# Estimates from a network trained on simulations for known or invented materials (not calculations)

Q: What does ML-r²SCAN give for LaMg₆Zn₂ (P4/mmm)?
A: The interband contribution to ε2 at 1 eV is 41.